Machine-learning estimates, not calculations

3C-SiC, complex of a germanium atom occupying a silicon site and interstitial cobalt by estimated HSE06 → binding energy (positive if they attract) (Ge_Si(0) + Co_i(+1) → Ge_Si–Co_i(+1)) -0.05 eV
bulk hexagonal BN, Si on the B sublattice adjacent to Ca on the B sublattice by estimated HSE06 → neutral complex dissociation energy 3 eV
silicon, Fe_i defect directly beside one Se atom in place of a host Si atom by estimated HSE06 → binding energy (positive if they attract) (between neutral defects) 0.57 eV
monoclinic HfO2 (P21/c), Zr on Hf's site next to interstitial Co by ML-estimated HSE06 → binding energy (positive if they attract) (Zr_Hf(0) + Co_i(-1) → Zr_Hf–Co_i(-1)) 0.19 eV
wurtzite GaN, W on the Ga site paired with a Mn interstitial by surrogate HSE06 → defect-pair binding energy for W_Ga(+3) + Mn_i(+2) → W_Ga–Mn_i(+5) -2.34 eV
β-Ga2O3, P atom occupying an O site next to a Na atom at an interstitial site by surrogate HSE06 → binding energy (positive if they attract) (P_O(-1) + Na_i(+1) → P_O–Na_i(0)) 0.54 eV
AlN (aluminium nitride), vanadium at an interstitial site next to a sodium-on-aluminum substitution by estimated HSE06 → binding energy of the complex for Na_Al⁻¹ + vanadiumᵢ⁺² -> (Na_Al–vanadiumᵢ)⁺¹ (energy released on pairing) 3.34 eV
α-quartz SiO2 (P3221), vacancy on the oxygen site paired with a sodium atom at an interstitial site by ML-predicted HSE06 → pair binding energy (v_O(0) + Na_i(0) → v_O–Na_i(0)) 1.35 eV
monoclinic ZrO2 (P21/c), complex of selenium substituting for oxygen and tellurium in place of one oxygen atom by ML-HSE06 → binding energy for Se_O(0) + Te_O(+2) → Se_O–Te_O(+2) 1.14 eV
quartz-type GeO2, Zr at a Ge site paired with a H interstitial by ML-predicted HSE06 → binding energy with the Fermi level at the host's own trapped hole's level 0.09 eV
sinoite (Si2N2O), one Cr atom in an interstitial position paired with Hf substituting for Si at nearest-neighbour distance by ML-HSE06 → binding energy of the pair in charge state -1 1.09 eV
sapphire (Al$_2$O$_3$), vanadium at an interstitial site paired with arsenic at the oxygen position by ML-estimated HSE06 → E$_b$ for E$_F$ at the VBM (isolated defects minus complex) -3.01 eV